Rough figures, taken from calculations and perturbed at random.

Note on a Co2MnSi(110) (Fm-3m)/Ga2AsP(100) (P-4m2) [zincblende (110)] Schottky contact (remark: this method failed a lab check: a barrier's change between two metals on one substrate): Schottky barrier Φn with approximate r²SCAN+rVV10 with HSE06 band edges is 1.01 eV.
Q: What is the approximate HSE06 hybrid DFT metastable (-/2-) charge transition level below the CBM for the F_O-V_Sc complex in cubic scandium(III) oxide (Ia-3)? A: 4.75 eV.
In the case of Ni migration by the vacancy mechanism in Cu (Fm-3m, fcc, on Cu's site, paired with a vacancy of Cu), the vacancy formation energy from approximate r2SCAN meta-GGA is 1.39 eV.
The predicted dopant energy on the Ga sublattice deep inside GaN, relative to the primary interface site for Al- or Ga-site Cd at the Al0.25Ga0.75N-on-GaN(0001) interface (2.85 × 10¹⁴ atoms per square centimeter), using approximate HSE06 hybrid DFT, is 0.05 eV.
The approximate HSE06 hybrid DFT functional places the migration energy barrier Em parallel to the (0 0 1) plane for interstitial Pt diffusion in wurtzite gallium(III) nitride (neutral charge state) at 1.50 eV.
Within the approximate HSE06 hybrid DFT approximation, the binding energy for neutral pair from neutral constituents (> 0 is attractive) for the F_O-F_i complex in quartz (silicon dioxide) (P3221) (remark: the host may rearrange around F_O(0); F_i can rearrange into a lower defect) takes the value about 6.76 eV.
The approximate HSE06 hybrid DFT binding energy for neutral pair from neutral constituents (> 0 is attractive) for Sr on Hf's site next to Sr on Hf's site in monoclinic HfO2 (P21/c) (remark: the host may rearrange around Sr_Hf–Sr_Hf(0); the host may rearrange around Sr_Hf(0)) is about 1.2 eV.
The predicted (3-/5-) charge transition level below the CBM for the Ge_La-O_i complex in hexagonal lanthanum(III) oxide (P-3m1) (remark: the host may rearrange around Ge_La–O_i(-3); some electrons of Ge_La–O_i(-5) may be the host's own; the host may rearrange around Ge_La–O_i(-5)), using approximate HSE06 hybrid DFT, is -0.1 eV.
